Predictions of a model fitted to DFT for materials that may not exist:

With ML-HSE06+SOC, we obtain for the junction between In<sub>0.1875</sub>Al<sub>0.8125</sub>As<sub>0.375</sub>Sb<sub>0.625</sub> and In<sub>0.125</sub>Al<sub>0.1875</sub>Ga<sub>0.6875</sub>Sb (substrate: In<sub>0.625</sub>Al<sub>0.375</sub>As(001)) (remark: this method failed a lab check) an electron barrier from the first layer into the second of -0.08 eV.
With ML-HSE06+SOC, we obtain for the junction between InGaAs (50% In) and CdSSe (31.25% Se) (substrate: GaSb(110)) (remark: this method failed a lab check) an electron barrier from the first layer into the second of 0.34 eV.
With ML-HSE06+SOC, we obtain for the junction between CdS<sub>0.375</sub>Se<sub>0.5625</sub>Te<sub>0.0625</sub> and HgCdSe (43.75% Hg) (substrate: ZnTe(001)) (remark: this method failed a lab check) an electron barrier from the first layer into the second of -0.60 eV.
With ML-HSE06+SOC, we obtain for the junction between CdSSe (18.75% Se) and GaAsSb (75% Sb) (substrate: InP(001)) (remark: this method failed a lab check) an electron barrier from the first layer into the second of 0.58 eV.
With ML-HSE06+SOC, we obtain for the junction between GaAsSb (31.25% Sb) and InGaAs (62.5% In) (substrate: GaP(001)) (remark: this method failed a lab check) an electron barrier from the first layer into the second of -0.47 eV.
Calculations on the junction between InGaAs (50% In) and In<sub>0.1875</sub>Ga<sub>0.8125</sub>As<sub>0.75</sub>Sb<sub>0.25</sub> (substrate: GaAs(001)) with ML-HSE06+SOC (remark: this method failed a lab check) yield an electron barrier from the first layer into the second of 0.24 eV.
Calculations on the junction between GaAs and GaAs<sub>0.75</sub>P<sub>0.125</sub>Sb<sub>0.125</sub> (substrate: InP(001)) with ML-HSE06+SOC (remark: this method failed a lab check) yield an electron barrier from the first layer into the second of 0.04 eV.
Calculations on the junction between In<sub>0.625</sub>Al<sub>0.25</sub>Ga<sub>0.125</sub>As<sub>0.4375</sub>Sb<sub>0.5625</sub> and AlSb (substrate: InAs(110)) with ML-HSE06+SOC (remark: this method failed a lab check) yield an electron barrier from the first layer into the second of 0.64 eV.
Calculations on the junction between AlAsSb (75% Sb) and Ga<sub>0.125</sub>Al<sub>0.875</sub>As<sub>0.5</sub>Sb<sub>0.5</sub> (substrate: InAs(001)) with ML-HSE06+SOC (remark: this method failed a lab check) yield an electron barrier from the first layer into the second of -0.14 eV.
With ML-HSE06+SOC, we obtain for the junction between Si and HgMgS (31.25% Hg) (substrate: Si(001)) (remark: this method failed a lab check) an electron barrier from the first layer into the second of -0.10 eV.
With ML-HSE06+SOC, we obtain for the junction between InGaAs (37.5% In) and InGaSb (31.25% In) (substrate: InP(001)) (remark: this method failed a lab check) an electron barrier from the first layer into the second of 0.65 eV.
Calculations on the junction between AlGaP (31.25% Al) and AlAs (substrate: InP(110)) with ML-HSE06+SOC (remark: this method failed a lab check) yield an electron barrier from the first layer into the second of 0.40 eV.
Calculations on CdTe/In0.25Al0.75As on In0.125Ga0.875As(001) with ML-HSE06+SOC (remark: this method failed a lab check) yield an electron barrier from the first layer into the second of 0.46 eV.
With ML-HSE06+SOC, we obtain for Zn0.1875Cd0.8125S/Hg0.5Zn0.5Se on GaAs(001) (remark: this method failed a lab check) an electron barrier from the first layer into the second of -0.53 eV.
With ML-HSE06+SOC, we obtain for the junction between InAs and GaAsSb (81.25% Sb) (substrate: InAs<sub>0.75</sub>Sb<sub>0.25</sub>(001)) (remark: this method failed a lab check) an electron barrier from the first layer into the second of 0.57 eV.
Calculations on the junction between GaSb and Al<sub>0.5625</sub>Ga<sub>0.4375</sub>As<sub>0.375</sub>Sb<sub>0.625</sub> (substrate: GaP<sub>0.375</sub>Sb<sub>0.625</sub>(001)) with ML-HSE06+SOC (remark: this method failed a lab check) yield an electron barrier from the first layer into the second of 0.11 eV.
Calculations on InAs0.75P0.25/InP on GaSb(001) with ML-HSE06+SOC (remark: this method failed a lab check) yield an electron barrier from the first layer into the second of 0.35 eV.
Calculations on the junction between GaSb and Zn<sub>0.5625</sub>Mg<sub>0.4375</sub>Se<sub>0.125</sub>Te<sub>0.875</sub> (substrate: GaSb(001)) with ML-HSE06+SOC (remark: this method failed a lab check) yield an electron barrier from the first layer into the second of 0.55 eV.
With ML-HSE06+SOC, we obtain for the junction between HgCdS (18.75% Hg) and InGaAs (68.75% In) (substrate: InP(001)) (remark: this method failed a lab check) an electron barrier from the first layer into the second of -0.02 eV.
Calculations on GaSb/Al0.1875Ga0.8125P on GaAs(110) with ML-HSE06+SOC (remark: this method failed a lab check) yield an electron barrier from the first layer into the second of 0.27 eV.
With ML-HSE06+SOC, we obtain for the junction between HgCdSe (18.75% Hg) and GaSb (substrate: GaSb(001)) (remark: this method failed a lab check) an electron barrier from the first layer into the second of 0.81 eV.
Calculations on the junction between GaAsSb (75% Sb) and Al<sub>0.4375</sub>Ga<sub>0.5625</sub>As<sub>0.125</sub>Sb<sub>0.875</sub> (substrate: In<sub>0.423</sub>Ga<sub>0.577</sub>As(110)) with ML-HSE06+SOC (remark: this method failed a lab check) yield an electron barrier from the first layer into the second of 0.10 eV.
With ML-HSE06+SOC, we obtain for the junction between InP and HgCdS (37.5% Hg) (substrate: Zn<sub>0.625</sub>Cd<sub>0.375</sub>Se(001)) (remark: this method failed a lab check) an electron barrier from the first layer into the second of -0.64 eV.
Calculations on Al0.125Ga0.875As0.875Sb0.125/In0.5Ga0.5As0.1875P0.8125 on GaSb(001) with ML-HSE06+SOC (remark: this method failed a lab check) yield an electron barrier from the first layer into the second of 0.15 eV.
With ML-HSE06+SOC, we obtain for the junction between Ge and AlGaAs (25% Al) (substrate: InP(110)) (remark: this method failed a lab check) an electron barrier from the first layer into the second of 0.26 eV.
Calculations on In0.125Al0.1875Ga0.6875As0.1875Sb0.8125/Al0.75Ga0.25Sb on GaSb(001) with ML-HSE06+SOC (remark: this method failed a lab check) yield an electron barrier from the first layer into the second of 0.54 eV.
With ML-HSE06+SOC, we obtain for the junction between ZnSeTe (6.25% Te) and ZnSSe (93.75% Se) (substrate: AlP(001)) (remark: this method failed a lab check) an electron barrier from the first layer into the second of 0.00 eV.
With ML-HSE06+SOC, we obtain for the junction between In<sub>0.3125</sub>Al<sub>0.6875</sub>As<sub>0.1875</sub>P<sub>0.8125</sub> and In<sub>0.75</sub>Al<sub>0.25</sub>As<sub>0.5625</sub>P<sub>0.4375</sub> (substrate: GaAs(110)) (remark: this method failed a lab check) an electron barrier from the first layer into the second of -0.15 eV.
Calculations on the junction between In<sub>0.125</sub>Al<sub>0.6875</sub>Ga<sub>0.1875</sub>P and AlGaAs (6.25% Al) (substrate: GaAs(001)) with ML-HSE06+SOC (remark: this method failed a lab check) yield an electron barrier from the first layer into the second of 0.15 eV.
Calculations on the junction between In<sub>0.75</sub>Al<sub>0.25</sub>As<sub>0.75</sub>Sb<sub>0.25</sub> and Si (substrate: Ge(110)) with ML-HSE06+SOC (remark: this method failed a lab check) yield an electron barrier from the first layer into the second of 0.01 eV.
Calculations on the junction between SiGe (21.875% Ge) and SiGe (31.25% Ge) (substrate: Si<sub>0.75</sub>Ge<sub>0.25</sub>(001)) with ML-HSE06+SOC (remark: this method failed a lab check) yield an electron barrier from the first layer into the second of 0.07 eV.
With ML-HSE06+SOC, we obtain for the junction between In<sub>0.75</sub>Ga<sub>0.25</sub>As<sub>0.5625</sub>P<sub>0.4375</sub> and InGaAs (43.75% In) (substrate: In<sub>0.375</sub>Ga<sub>0.625</sub>As(001)) (remark: this method failed a lab check) an electron barrier from the first layer into the second of -0.06 eV.